Estimated by a model fitted to DFT

| compound | space group | system | method | remark | result |
|---|---|---|---|---|---|
| monoclinic HfO2 | P21/c | Nb on the Hf site paired with a K_i interstitial | surrogate HSE06 | shallow levels aren't counted | transition level above valence band (+2/+1) 3.5 eV |
| 4H-SiC | - | Hf-on-Si substitution immediately neighbouring one Ni atom in an interstitial position | ML-HSE06 | shallow levels aren't counted | 0/-1 level relative to the VBM 2.84 eV |
| bulk hexagonal BN | - | Mg substituting for B beside As at a N site | ML-predicted HSE06 | shallow levels aren't counted | ε(+3/+2) − E_V 0.74 eV |
| diamond cubic Si | Fd-3m | Ge on Si's site next to vanadium (V, which isn't a vacancy) on Si's site | estimated HSE06 | shallow levels aren't counted | (+1/0) thermodynamic transition level above the valence band edge 0.62 eV |
| monoclinic Ga2O3 | - | W_Ga-H_i complex | ML-HSE06 | shallow levels aren't counted | transition level above valence band (+2/+1) 3.13 eV |
| 2H-WS2 | P63/mmc | Si-on-S substitution paired with one Ta atom in place of a host W atom at nearest-neighbour distance | estimated HSE06 | shallow levels aren't counted | E(-1/-2) − E_VBM 1.3 eV |
| zinc-blende InP | F-43m | O occupying one P site and As substituting for P on neighbouring sites | estimated HSE06 | shallow levels aren't counted | energy of the +1/0 transition above the valence band top 1.15 eV |
| wurtzite GaN | - | complex of Lu substituting for Ga and a N vacancy | ML-predicted HSE06 | shallow levels aren't counted | E(+1/0) − E_VBM 2.66 eV |